| Crystal | Space group | Functional | ΔH<sub>f</sub> [eV per atom] |
|---|---|---|---|
| RhPt<sub>4</sub>Zn<sub>4</sub> | I4/mmm, tetragonal | ML-r2SCAN | -0.5 |
| Ti<sub>8</sub>NbIn<sub>4</sub>Fe<sub>2</sub>O<sub>3</sub> | P4/mmm, tetragonal | ML-r2SCAN | -1.0 |